Machine-learning estimates, not calculations

compound & space group & system & theory & remark & ε(0/2−) − Ev [eV] \\
\hline
monoclinic hafnium oxide & P21/c & (O_i–Mg_Hf) defect complex & ML-estimated hybrid DFT (HSE06) & shallow levels aren't counted & 1.73 \\